Values estimated by a neural network for real and hypothetical materials

Calculations on Ba2RhWO6 (P21/c) with ML-r2SCAN+U yield a formation enthalpy of -2.44 eV per atom.

With ML-r2SCAN, we obtain for Sr4TiSn5O16 (Cm) a formation enthalpy of -2.48 eV per atom.

With ML-HSE06, we obtain for Bi6MgO4(VO4)4 (P-1) a formation enthalpy of -1.88 eV per atom.

With ML-r2SCAN, we obtain for BaTa2Rh9 (P4/mmm) a formation enthalpy of -0.39 eV per atom.